Output of a DFT surrogate for materials that may not exist

* triclinic LaGa3O6 (No. 2), vanadium on the gallium site: an ML model of the study of a defect (r2SCAN, against HSE06's band edges, with one trapped carrier's self-interaction removed) (remark: further charges may be stable) ΔHf of the defect at EF = E_VBM + Eg/2 in its most favorable growth limit -0.31 eV
* film of crystalline MgTl on Al2O3, interfacial oxygen 2 nm⁻²: ML-r²SCAN (remark: a learned potential made the glass) work of separation W_sep without relaxation 2.23 J m⁻²